Crystal & Theory & Remark & Work of separation W$_{sep}$ [J/m^2] \\
\hline
P-43m Cu3VSe4(110) on F-43m AlSb(110) & ML-r2SCAN+rVV10 & this method failed a lab check & 0.8 \\
Pm-3m SrTiO3(100) on P-4m2 AlInAs2(100) [zincblende (110)] & ML-r2SCAN+rVV10 & this method failed a lab check & 1.0 \\
Fm-3m CaS(100) on R-3m SrCN2(11-20) & ML-r2SCAN+rVV10 & this method failed a lab check & 0.6 \\
cubic ZrRh$_{3}$(100)/trigonal Rb$_{2}$PtC$_{2}$(11$\bar{2}$0), coincidence cell 2 & ML-r2SCAN+rVV10 & this method failed a lab check & 1.6 \\
hexagonal cobalt(10$\bar{1}$1)/monoclinic bismuth tetratitanate (100) & ML-r2SCAN+rVV10 & this method failed a lab check & 1.1 \\
cubic niobium-tin(110)/orthorhombic copper diselenide (101) & ML-r2SCAN+rVV10 & this method failed a lab check & 4.5 \\
Pm-3m RuAl(100) on P4/nmm ThOTe(001) & ML-r2SCAN+rVV10 & this method failed a lab check & 2.4 \\
cubic palladium diantimonide (110)/cubic ZrCoBi(110) & ML-r2SCAN+rVV10 & this method failed a lab check & 2.2 \\
cubic magnesium oxide (100)/monoclinic Hf$_{2}$Te(100) & ML-r2SCAN+rVV10 & this method failed a lab check & 0.7 \\
cubic LaMg$_{2}$(111)/tetragonal magnesium fluoride (110) & ML-r2SCAN+rVV10 & this method failed a lab check & 0.8 \\
cubic iridium(111)/hexagonal titanium diboride (10$\bar{1}$2) & ML-r2SCAN+rVV10 & this method failed a lab check & 5.0 \\
tetragonal Nb$_{4}$O$_{5}$(201)/cubic lithium oxide (111) & ML-r2SCAN+rVV10 & this method failed a lab check & 1.1 \\